Properties predicted by machine learning for real and hypothetical materials (not simulated directly).

ML-DD-r2SCANH with spin-orbit coupling predicts that HgSr3Te4 (I-42m) has an estimated band gap Eg of 2.20 eV.